Estimated by a model fitted to DFT

monoclinic HfO2 (P2_1/c), Na_Hf–S_O complex by ML-predicted DFT-HSE06 (remark: shallow levels aren't counted) -> (+/−) level relative to the valence band maximum 2.42 eV